# Neural-network predictions for possibly hypothetical materials

With ML-r2SCAN, we obtain for bromine in platinum at 900 K a free energy of segregation to grain boundaries of -0.9 eV.